Machine-learning estimates, not calculations

Within ML-r²SCAN+rVV10, SmRh (100) [Pm-3m] with an AuSn4 (010) [Ccce] overlayer is found to have a work of separation (WoS) of 2.8 J/m². Within ML-r²SCAN+rVV10, TiS3 (001) [P2_1/m] with a Ca3WO6 (001) [P2_1/c] overlayer is found to have a work of separation (WoS) of 0.4 J/m². RuSb2 (010) [Pnnm] with a FeNi3 (100) [Pm-3m] overlayer was studied in ML-r²SCAN+rVV10 (remark: this method failed a lab check: work of separation), where its work of separation (WoS) equals 2.5 J/m². TaB2 (10-11) [P6/mmm] with a FeSn (20-21) [P6/mmm] overlayer was studied in ML-r²SCAN+rVV10, where its work of separation (WoS) equals 2.4 J/m². Within ML-r²SCAN+rVV10, AlAs (110) [F-43m] with a Ni3Se2 (10-11) [R32] overlayer (remark: this method failed a lab check: work of separation) is found to have a work of separation (WoS) of 0.8 J/m². P63/mcm Sc5Ge3(0001) on Fm-3m Rb2O(111) was studied in ML-r²SCAN+rVV10 (remark: this method failed a lab check: work of separation), where its work of separation (WoS) equals 1.7 J/m². Within ML-r²SCAN+rVV10, FeB (110) [Pnma] with a Tl (10-11) [P6_3/mmc] overlayer is found to have a work of separation (WoS) of 1.3 J/m². Cs2SnCl6 (110) [Fm-3m] with a Rb2PtCl6 (110) [Fm-3m] overlayer was studied in ML-r²SCAN+rVV10, where its work of separation (WoS) equals 0.4 J/m². GeSe (100) [Pnma] with a Ni2In3 (10-10) [P-3m1] overlayer was studied in ML-r²SCAN+rVV10 (remark: this method failed a lab check: work of separation), where its work of separation (WoS) equals 1 J/m². Within ML-r²SCAN+rVV10, AgI (100) [F-43m] with a RuTe2 (100) [Pa-3] overlayer is found to have a work of separation (WoS) of 0.8 J/m². I4/mmm La2BiO2(103) on Pnma CaSc2O4(001) was studied in ML-r²SCAN+rVV10 (remark: this method failed a lab check: work of separation), where its work of separation (WoS) equals 1.3 J/m². Within ML-r²SCAN+rVV10, SrSb2O6 (11-20) [P-31m] with a Ta5N6 (0001) [P6_3/mcm] overlayer (remark: this method failed a lab check: work of separation) is found to have a work of separation (WoS) of 3.9 J/m².